Neither calculated nor measured, every value below is a machine-learned model's estimate of what the named method would find. Some random noise has been added.

Estimated HSE06 | the (V_Zn–Cl_Te) defect complex in zinc telluride | binding energy (positive if they attract) (between neutral defects) | 2.4 eV
Here the interfacial dopant segregation energy for an interstitial W atom at the interface of silicon(111) with an overlayer of niobium digermanide (CrSi2 type) (remark: an idealized interface) is given by estimated r2SCAN as -2.8 eV.
Going by estimated HSE06, the binding energy (neutral pair from neutral constituents, energy cost of separating the pair) for the complex formed by the scandium interstitial and tin-site magnesium in cassiterite (O2Sn) should be 5.55 eV.
For the Pt–Sc complex (Pt_Zr–Sc_i) in zircon-type ZrSiO4, estimated HSE06 gives the complex binding energy (energy released on pairing) for neutral defects as 8.3 eV.
Based on estimated HSE06, the binding energy (positive if they attract) (between neutral defects) for a pair made of a S interstitial defect and F at the O position in cubic yttrium oxide (No. 206) is estimated at 3.4 eV.
The table lists the estimated r2SCAN interface segregation energy (referenced to the dopant inside the semiconductor, negative if the best interface site attracts it) for Zn substituting for Si at the boundary between silicon(110) and a film of TaV2 (remark: an idealized interface) as -2.1 eV.
Property: relaxed adhesion energy (work per area to split the interface, minimized over which surface keeps the impurity); system: copper(001) on valentinite-type antimony trioxide (100) with a sheet density of 9.0e14 P atoms per cm² where the two meet (remark: not checked against measurements); estimated r2SCAN value: 0.1 J/m².
Going by estimated r2SCAN, the segregation energy for a substitutional Sn atom in the interfacial region of amorphous Lu0.8Ti0.2O1.6/silicon(001) (remark: an idealized interface; a learned potential made the glass) should be 0.5 eV.
